Estimates from a network trained on simulations for known or invented materials

Calculations on FeMg₂O₆Os (R3, #146) with ML-r2SCAN+U (remark: without LO-TO splitting) yield a highest Γ-point phonon frequency of 740 cm⁻¹.

Calculations on Co₂HgO₄ (Fd3̄m, #227) with ML-r²SCAN (remark: without LO-TO splitting) yield a highest Γ-point phonon frequency of 683 cm⁻¹.

With ML-r²SCAN, we obtain for Bi₇Te₉TiY₇ (I4₁/amd, #141) (remark: without LO-TO splitting) a highest Γ-point phonon frequency of 195 cm⁻¹.

Calculations on AsFeO₁₁P₃ (P3m1, #156) with ML-r2SCAN+U (remark: without LO-TO splitting) yield a highest Γ-point phonon frequency of 1280 cm⁻¹.

With ML-r²SCAN, we obtain for CoHf₂N₄ (Fd3̄m, #227) (remark: without LO-TO splitting) a highest Γ-point phonon frequency of 715 cm⁻¹.

Calculations on Cs3BiO (P31) with ML-r²SCAN (remark: without LO-TO splitting) yield a highest Γ-point phonon frequency of 403 cm⁻¹.

Calculations on Cd₂O₃Zn (Imm2, #44) with ML-r²SCAN (remark: without LO-TO splitting) yield a highest Γ-point phonon frequency of 493 cm⁻¹.

With ML-PBEsol+U, we obtain for Ca₂InIrO₆ (C2/m, #12) (remark: without LO-TO splitting) a highest Γ-point phonon frequency of 730 cm⁻¹.

Calculations on NiO₄V₂ (Imma, #74) with ML-r2SCAN+U (remark: without LO-TO splitting) yield a highest Γ-point phonon frequency of 664 cm⁻¹.

With ML-r²SCAN, we obtain for Cr₂H₆In₃LiO₁₄ (R3̄m, #166) (remark: without LO-TO splitting) a highest Γ-point phonon frequency of 3624 cm⁻¹.

Calculations on cobaltous iodide (CoI₂) (P3̄m1, #164) with ML-r2SCAN+rVV10 (remark: without LO-TO splitting) yield a highest Γ-point phonon frequency of 179 cm⁻¹.

Calculations on Ca₁₈Li₇S₃₈Sb₇Se (Pnma, #62) with ML-r²SCAN (remark: without LO-TO splitting) yield a highest Γ-point phonon frequency of 426 cm⁻¹.

Calculations on Ag₂PdS (Cmcm, #63) with ML-r²SCAN (remark: without LO-TO splitting) yield a highest Γ-point phonon frequency of 328 cm⁻¹.

Calculations on AlBeCuHgTe₄ (I4̄, #82) with ML-r2SCAN+rVV10 (remark: without LO-TO splitting) yield a highest Γ-point phonon frequency of 437 cm⁻¹.

Calculations on Br₂N₂SeY₄ (C2/m, #12) with ML-r²SCAN (remark: without LO-TO splitting) yield a highest Γ-point phonon frequency of 507 cm⁻¹.

Calculations on TiIrSi (Pnma) with ML-r²SCAN (remark: without LO-TO splitting) yield a highest Γ-point phonon frequency of 452 cm⁻¹.

Calculations on GeS₃₂Sn₁₅ (R3̄m, #166) with ML-r²SCAN (remark: without LO-TO splitting) yield a highest Γ-point phonon frequency of 346 cm⁻¹.

With ML-r²SCAN, we obtain for C₆₉N₄ (R3, #146) (remark: without LO-TO splitting) a highest Γ-point phonon frequency of 1571 cm⁻¹.

Calculations on MnO₁₆Sn₇ (Immm, #71) with ML-r²SCAN (remark: without LO-TO splitting) yield a highest Γ-point phonon frequency of 782 cm⁻¹.

Calculations on Ba₂Cd₂O₂SeTe (P1̄, #2) with ML-r²SCAN (remark: without LO-TO splitting) yield a highest Γ-point phonon frequency of 488 cm⁻¹.

With ML-r2SCAN+rVV10, we obtain for Cs6Li4TeCl12 (R-3m) (remark: without LO-TO splitting) a highest Γ-point phonon frequency of 378 cm⁻¹.

Calculations on F₅O₂V₃ (Immm, #71) with ML-r2SCAN+U (remark: without LO-TO splitting) yield a highest Γ-point phonon frequency of 703 cm⁻¹.

With ML-r²SCAN, we obtain for CrN₄V₃ (P6̄m2, #187) (remark: without LO-TO splitting) a highest Γ-point phonon frequency of 696 cm⁻¹.

With ML-r²SCAN, we obtain for Al₃BO₆ (P1̄, #2) (remark: without LO-TO splitting) a highest Γ-point phonon frequency of 1129 cm⁻¹.

With ML-r²SCAN, we obtain for La₂MoO₆ (P2₁2₁2₁, #19) (remark: without LO-TO splitting) a highest Γ-point phonon frequency of 829 cm⁻¹.

With ML-r²SCAN, we obtain for Ga₂Mg₂O₁₁P₂Zn (I4̄, #82) (remark: without LO-TO splitting) a highest Γ-point phonon frequency of 1074 cm⁻¹.

With ML-r²SCAN, we obtain for MAX-phase CGeV₂ (remark: without LO-TO splitting) a highest Γ-point phonon frequency of 678 cm⁻¹.

Calculations on Bi₅O₃P₃ (Pmm2, #25) with ML-r²SCAN (remark: without LO-TO splitting) yield a highest Γ-point phonon frequency of 565 cm⁻¹.

Calculations on AlGaSc₆Te₁₂ (P2₁3, #198) with ML-r2SCAN+rVV10 (remark: without LO-TO splitting) yield a highest Γ-point phonon frequency of 291 cm⁻¹.

With ML-r²SCAN, we obtain for Sr3Ga3NbSi2O14 (P321) (remark: without LO-TO splitting) a highest Γ-point phonon frequency of 989 cm⁻¹.

Calculations on HfO₉V₃ (P2₁/c, #14) with ML-r²SCAN (remark: without LO-TO splitting) yield a highest Γ-point phonon frequency of 1034 cm⁻¹.

With ML-r2SCAN+rVV10, we obtain for HgZn2SiS5 (P1) (remark: without LO-TO splitting) a highest Γ-point phonon frequency of 540 cm⁻¹.